Surrogate-model predictions

formula, functional, remark, work of separation [J/m²]
AlP(100)/BaSrTi2O6(110) [perovskite (100)], ML-r2SCAN+rVV10, -, 1.85
Ta2GaC(0001)/K2PtS2(011), ML-r2SCAN+rVV10, this method failed a lab check: work of separation, 1.28
NiSi2(111)/CuSe2(010), ML-r2SCAN+rVV10, -, 1.05
Ho(10-10)/Cr5B3(001), ML-r2SCAN+rVV10, -, 4.25